Estimates, from a fitted model

For each compound: ML-estimated heat conductivity [W/(m K)]; ML-estimated highest optical phonon frequency [cm⁻¹]
Ho5(GeNb)2 (Cmce): 1.5 230
Cd2GeS4: 1.8 402
Nb2PdS6: 13 443
Al0.05In0.95Cu0.88Ag0.1Te2: 2.3 245
SiSnB4O9: 4.0 1375
Mg0.03Zn0.97Te: 7.8 225
Tb2Lu2Si6Yb2O21: 4.2 1065
Nd3AgSnS7: 0.9 377
InSnAs3: 1.6 228
SbGaS3: 1.4 397
Mg2Ge0.43Si0.57: 4.0 281
Cs2ZnSnSe4 (I-4): 0.70 258
NbCu3Se0.33S3.67: 3.1 435
RbCoO2: 5.2 698
Ba2La4CrGaTe11: 0.53 220
InSiSe3: 1.3 535